Calculated results with some random noise added

BeO (space group P63mc), migration of interstitial Cr, wurtzite, charge 0, unpaired electrons: 4 by approximate r2SCAN => activation energy for migration (in all three dimensions) 1.55 eV
YF3 (space group Pnma), H migration by the interstitial mechanism, orthorhombic, charge -1 by approximate HSE06 => energy barrier for diffusion (excluding formation) (in all three dimensions) 0.23 eV
rock-salt MgO, Fe(i) with charge +2, unpaired electrons: 4 by approximate r2SCAN => migration enthalpy (in all three dimensions) 0.46 eV
zinc-blende AlAs, Ag atom at an interstitial site carrying total charge +1 by approximate r2SCAN => long-range migration barrier (in all three dimensions) 0.54 eV
AlN (space group P63mc), B_Al–V_Al pair with charge -3, wurtzite by approximate HSE06 => migration barrier (within the (0 0 1) plane) 2.12 eV
In2O3 (space group Ia-3), Ca migration by the interstitial mechanism, bixbyite, charge +2 by approximate r2SCAN => activation energy for migration (in all three dimensions) 1.21 eV
GeO2 (space group P42/mnm), N migration by the interstitial mechanism, rutile, charge -1 by approximate HSE06 => activation energy for migration (in all three dimensions) 2.71 eV
hexagonal La2O3, -2 state of Sn on the La site paired with a La vacancy by approximate r2SCAN => migration energy (within the (0 0 1) plane) 1.27 eV
bulk hexagonal BN, -1 state of Cl_int by approximate HSE06 => diffusion barrier (within the (0 0 1) plane) 0.59 eV
zinc-blende ZnSe, Si_Zn-V_Zn pair carrying total charge 0 by approximate HSE06 => migration energy (in all three dimensions) 2.24 eV
silicon, Bi on the Si site paired with a Si vacancy in charge state -1, unpaired electrons: 2 by approximate r2SCAN (remark: If the spin changes on the way, to 0 unpaired electrons, the barrier in r2SCAN could be as low as 1.65 eV; If the spin changes on the way, to 0 unpaired electrons, the barrier in HSE06 could be as low as 1.52 eV) => migration barrier (in all three dimensions) 1.71 eV
rutile SnO2, mobile interstitial He [0] by approximate r2SCAN => hopping barrier for long-range diffusion (along [0 0 1]) 0.46 eV
Co, Cu on the Co site paired with a Co vacancy, hcp by approximate r2SCAN => migration enthalpy (in all three dimensions) 0.69 eV
Mo, vacancy-mediated vanadium diffusion on the Mo sublattice by approximate r²SCAN => migration barrier for 3D diffusion 1.53 eV
α-quartz SiO2, S_O-V_O pair with charge 0 by approximate r2SCAN (remark: At the highest saddle the closed shell isn't the lowest electronic state) => energy barrier for diffusion (excluding formation) (along [0 0 1]) 5.03 eV
GaSb (space group F-43m), interstitial Ta atoms [+1], zinc-blende, unpaired electrons: 2 by approximate r2SCAN (remark: The search reached its limit of time before it had tried every likely hop, so a lower path is likelier than usual) => hopping barrier for long-range diffusion (in all three dimensions) 1.43 eV